Machine-learning estimates, not calculations

Within ML-estimated r²SCAN, As hopping between interstitial positions in anatase TiO₂ (q=+3) is found to have a migration barrier of 1.39 eV. Within estimated HSE06, Ba on Zr's site next to Zn on Zr's site in monoclinic ZrO2 in P21/c is found to have a complex binding energy for Ba_Zr[0] + Zn_Zr[0] -> (Ba_Zr–Zn_Zr)[0] (positive means attraction) of 1.77 eV. Te on the Si site adjacent to a missing C atom in 4H-SiC was studied in surrogate HSE06 (remark: shallow levels aren't counted), where its (0/-1) thermodynamic transition level above the valence band edge equals 2.7 eV. P on O's site next to Sn on Si's site in α-quartz SiO2 in P3221 was studied in ML-estimated HSE06, where its complex binding energy for neutral defects (positive means attraction) equals 1.01 eV. Within ML-HSE06, N on O's site next to Na on Hf's site in HfO2 in Pca21 is found to have a complex binding energy for N_O[+1] + Na_Hf[-3] -> (N_O–Na_Hf)[-2] (positive means attraction) of 1.11 eV. A substitutional Al dopant adjacent to a substitutional Ga dopant in cubic C in #227 was studied in ML-HSE06 (remark: shallow levels aren't counted), where its (+1/0) thermodynamic transition level above the valence band edge equals 0.74 eV. Within ML-HSE06, Al on In's site next to Sn on In's site in zinc-blende InP in F-43m is found to have a complex binding energy for neutral defects (positive means attraction) of -0.02 eV. Within ML-HSE06, Ba on the B site adjacent to a missing B atom in h-BN in #194 is found to have a complex binding energy for Fermi level at the valence band maximum (positive means attraction) of 3.7 eV. Si on Zn's site next to interstitial C in wurtzite ZnO in P63mc was studied in ML-predicted HSE06 (remark: shallow levels aren't counted), where its (+2/+1) thermodynamic transition level above the valence band edge equals 2.46 eV. Within surrogate HSE06, interstitial Li adjacent to a N self-interstitial in GaN (remark: shallow levels aren't counted) is found to have a (+2/+1) thermodynamic transition level above the valence band edge of 1.11 eV. Ge on Al's site next to In on Al's site in zinc-blende AlAs in F-43m was studied in estimated HSE06, where its complex binding energy for Ge_Al[+1] + In_Al[0] -> (Ge_Al–In_Al)[+1] (positive means attraction) equals 0.02 eV. Within estimated HSE06, B on Zn's site next to interstitial Co in InGaZnO4 in P2/m (an ordered alloy) is found to have a complex binding energy for B_Zn[+1] + Coᵢ[+1] -> (B_Zn–Coᵢ)[+2] (positive means attraction) of 0.2 eV.